Estimates, from a fitted model

# ML-estimated elastic constant c44 [gigapascals]; ML-estimated polycrystalline bulk modulus [gigapascals]; ML-estimated Debye temperature θ_D [K]; ML-estimated shear modulus G [GPa]; ML-estimated enthalpy of formation ΔH_f [eV/at.]
Ti0.9Ce0.1B1.97 | 222, 234, 1045, 222, -1.0
RbCl0.4Br0.6 | 4.64, 15.4, 148, 7.0, -2.1
C7Br4Cl6 | 4.09, 9.6, 158, 5.0, 0.04
KCsCl2 | 5.3, 17.1, 176, 8.5, -2.3
Nb0.34W0.66 (Im-3m) | 106, 269, 345, 108, -0.03
AsPd5Pt | 50, 182, 243, 43.8, -0.24
Ce2SrTe5 | 22.7, 44.9, 185, 23.3, -1.6
Pt54V23Al23 | 103, 221, 272, 79, -0.67
AlSe | 9.1, 30.1, 243, 18.1, -1.0
Hf0.8Fe0.2S2 | 22.0, 58, 261, 29.9, -1.5
Ni2O (Pn-3m) | 52, 181, 373, 49.1, -0.60
Zn2Si | 53, 77, 413, 51, -0.06
Pt0.2Rh0.8 | 161, 266, 416, 132, 0.01
Bi0.44As0.56 (I4/mmm) | 27.7, 44.1, 181, 22.8, -0.02
Pt0.99W0.01 (Fm-3m) | 79, 290, 234, 63, 0.02
As0.7Sb0.3 | 40.3, 45.6, 250, 29.1, -0.04
AlCl6KNi | 7.7, 18.1, 208, 8.5, -1.7
CuCoCr | 106, 164, 441, 80, 0.09
Fe0.8075Ru0.1425O | 47.0, 160, 421, 49.4, -1.4
CsRbCl2 | 5.6, 17.1, 165, 8.5, -2.3
Zn3Hg | 25.5, 59, 220, 28.2, -0.01
HoAgNa2Br6 | 7.0, 19.3, 144, 7.7, -1.7
Nb2MnPb3S9 | 26.8, 48.2, 228, 25.2, -0.9
Y3Te2Li3O12 | 75, 125, 514, 69, -2.6